Neural-network predictions for real and hypothetical materials (not simulated directly):

ML-r2SCAN run on CaB2SiO6 [R3, No. 146] finished: electron effective mass = 0.9 m₀